ML estimates for possibly hypothetical materials (not first-principles results):

P4/nmm PrSF(001)/Pm3̄m ScAl₃(100)
functional: ML-r2SCAN+rVV10
remark: this method failed a lab check
interfacial work of separation: 1.32 J m⁻²

Fm3̄m Pt(111)/F4̄3m ScPdSb(110)
functional: ML-r2SCAN+rVV10
remark: this method failed a lab check
interfacial work of separation: 3.38 J m⁻²

Fm3̄m RbBr(100)/Pm3̄m VIr₃(100)
functional: ML-r2SCAN+rVV10
remark: this method failed a lab check
interfacial work of separation: 0.81 J m⁻²

I4/mmm NbPd₃(112)/I4/mmm ZrAl₃(001), fit 2
functional: ML-r2SCAN+rVV10
remark: this method failed a lab check
interfacial work of separation: 4.07 J m⁻²

Cmcm FeAl₆(100)/Fm3̄m YSe(100), fit 2
functional: ML-r2SCAN+rVV10
remark: this method failed a lab check
interfacial work of separation: 1.38 J m⁻²

Pm-3m NiAl(110) on Fd-3m LaRh2(111)
functional: ML-r2SCAN+rVV10
remark: this method failed a lab check
interfacial work of separation: 2.74 J m⁻²

Im-3m Ta(111) on Pm-3m BaZrO3(100)
functional: ML-r2SCAN+rVV10
remark: this method failed a lab check
interfacial work of separation: 2.33 J m⁻²

Fd3̄m Ge(110)/P6/mmm MgB₂(101̄1)
functional: ML-r2SCAN+rVV10
remark: this method failed a lab check
interfacial work of separation: 1.88 J m⁻²

Immm Rb₂PtS₂(001)/Fdd2 TiP₂S₆(100)
functional: ML-r2SCAN+rVV10
remark: this method failed a lab check
interfacial work of separation: 0.46 J m⁻²

Fm3̄m MgSe(100)/Fm3̄m MgO(100)
functional: ML-r2SCAN+rVV10
remark: this method failed a lab check
interfacial work of separation: 0.43 J m⁻²

Pnma Co₂Si(101)/Fm3̄m Ir(111)
functional: ML-r2SCAN+rVV10
remark: this method failed a lab check
interfacial work of separation: 5.15 J m⁻²

P3̄m1 Li₂CeP₂(0001)/P3̄m1 Pr₂O₂S(011̄1)
functional: ML-r2SCAN+rVV10
remark: this method failed a lab check
interfacial work of separation: 0.81 J m⁻²